# Values estimated by a neural network for real and hypothetical materials (not first-principles results)

Formula & Space group & Case & Theory & Remark & Result \\
\hline
Ba (110) bonded to ZrSiO$_4$ (101) (zircon structure) & - & - & ML-r²SCAN+rVV10 & this method failed a lab check & interfacial work of separation 1.46 J/m2 \\
amorphous Ge68Sr28Mg4 oxide & - & - & ML-DFT (r2SCAN) & a learned potential made the glass & estimated band gap including tail states 3.56 eV \\
Pr5Hg3 & P4/mmm & (201) surface & ML-RPBE & - & RPBE-calculated hydrogen adsorption energy ΔE_H* -0.66 eV \\
Ga$_{32}$AsSe$_{31}$ & Pm$\bar{3}$m, cubic & - & ML-DFT (r2SCAN) & - & estimated band gap E$_g$ 0.00 eV \\
a-As$_{31}$Ge$_{22}$Sb$_{20}$Si$_{27}$ & - & - & ML-DFT (r2SCAN) & a learned potential made the glass & static relative permittivity ε$_r$ 20.9 \\
Ag$_2$BiScSe$_4$ & P2/m, monoclinic & - & ML-DFT (r2SCAN) & - & electron effective mass m* 0.35 m_0 \\
Ni$_4$V$_9$O$_{27}$ & P1, triclinic & (010)-oriented surface, from the bulk band edges & ML-hybrid DFT (HSE06) & - & VBM depth below vacuum 8.45 eV \\
Ti(0001) on ThO2(110) (fluorite structure) & - & - & ML-r²SCAN+rVV10 with HSE06 band edges & - & electron injection barrier 1.58 eV \\
YTa$_3$O$_6$ & P$\bar{6}$2m, hexagonal & - & ML-r²SCAN, quasi-harmonic to first order & - & α$_V$/3 at 300 K (r2SCAN) 5.4 10⁻⁶/K \\
ZrB$_2$ (0001) on a ZrSiSe (001) substrate & - & - & ML-r²SCAN+rVV10 & this method failed a lab check & interfacial work of separation 2.52 J/m2 \\
Ti$_3$ZnN & R$\bar{3}$, rhombohedral & (10$\bar{1}$4)-oriented surface & ML-DFT (r2SCAN) & - & vacuum work function 3.53 eV \\
Ca$_2$Cu$_2$O$_5$ & Pna2$_1$, orthorhombic & - & ML-DFT (r2SCAN) & - & bulk modulus K 78 GPa \\
amorphous Sn74In19S7 oxide & - & - & ML-r²SCAN+rVV10 & a learned potential made the glass & elastic modulus 117 GPa \\
C$_{13}$H$_9$ClSr$_2$O$_2$Se & P$\bar{1}$, triclinic & - & ML-r²SCAN+rVV10 & - & electron effective mass m* 4.6 m_0 \\
Ca$_2$V$_3$PO$_{12}$ & Pmn2$_1$, orthorhombic & - & ML-DFT (r2SCAN) & - & electronic part of the relative permittivity at the r²SCAN level 3.69 \\
RuTe$_2$ (110) on a Ge (111) substrate & - & - & ML-r²SCAN+rVV10 & this method failed a lab check & interfacial work of separation 1.66 J/m2 \\